Estimated by a model fitted to DFT

- TiO<sub>2</sub> (112) (I4<sub>1</sub>/amd) on a tetragonal BaSrTi<sub>2</sub>O<sub>6</sub> (110) [perovskite (100)] substrate: ML-estimated r²SCAN+rVV10 separation work 1.6 J/m²
- tetragonal LaCuOS (001) on a tetragonal PdS (001) substrate: ML-estimated r²SCAN+rVV10 separation work 1.5 J/m²